non-crystalline SiO2-Y2O3-Al2O3 (molar ratio 61.1:26.4:12.5) | ML-r2SCAN meta-GGA (remark: a learned potential made the glass) | energy of formation: -3.31 eV/atom
non-crystalline SiO2-MgO-Al2O3 (molar ratio 70.3:21.6:8.1) | ML-r2SCAN meta-GGA (remark: a learned potential made the glass) | energy of formation: -2.94 eV/atom
non-crystalline SiO2-Al2O3-Ta2O5 (molar ratio 87.6:10.1:2.2) | ML-r2SCAN meta-GGA (remark: a learned potential made the glass) | energy of formation: -2.94 eV/atom
non-crystalline Y2O3-TiO2-SiO2 (molar ratio 48.1:29.6:22.2) | ML-r2SCAN meta-GGA (remark: a learned potential made the glass) | energy of formation: -3.47 eV/atom
amorphous Ge37Sb22Si10Se31 | ML-r2SCAN+D3 (remark: a learned potential made the glass) | energy of formation: -0.03 eV/atom
non-crystalline Ge35Te31Se24Si10 | ML-r2SCAN+D3 (remark: a learned potential made the glass) | energy of formation: -0.05 eV/atom
non-crystalline Te69As23Ga8 | ML-r2SCAN+D3 (remark: a learned potential made the glass) | energy of formation: 0.04 eV/atom
amorphous Al16Si5Te79 | ML-r2SCAN+D3 (remark: a learned potential made the glass) | energy of formation: -0.08 eV/atom
non-crystalline SiO2-MgO (molar ratio 88:12) | ML-r2SCAN meta-GGA (remark: a learned potential made the glass) | energy of formation: -2.91 eV/atom
non-crystalline As33Se28Te28Sb11 | ML-r2SCAN+D3 (remark: a learned potential made the glass) | energy of formation: 0.02 eV/atom
non-crystalline Ga0.77Y0.23O0.75N0.5 | ML-r2SCAN meta-GGA (remark: a learned potential made the glass) | energy of formation: -1.88 eV/atom
amorphous Ge21Al9As8Sb62 | ML-r2SCAN+D3 (remark: a learned potential made the glass) | energy of formation: -0.11 eV/atom
non-crystalline La2O3-Al2O3-SiO2 (molar ratio 48.1:37:14.8) | ML-r2SCAN meta-GGA (remark: a learned potential made the glass) | energy of formation: -3.42 eV/atom
non-crystalline Se75Ge17S8 | ML-r2SCAN+D3 (remark: a learned potential made the glass) | energy of formation: -0.06 eV/atom
non-crystalline Te44Sb30As26 | ML-r2SCAN+D3 (remark: a learned potential made the glass) | energy of formation: 0.04 eV/atom
amorphous Ge48Mg39Ti13 oxynitride with 19% N | ML-r2SCAN meta-GGA (remark: a learned potential made the glass) | energy of formation: -2.19 eV/atom